ML estimates for possibly hypothetical materials (not first-principles results).

Hf2O (P-3m1, #164) by ML-r²SCAN => electrical resistivity at 300 K 20 μΩ-cm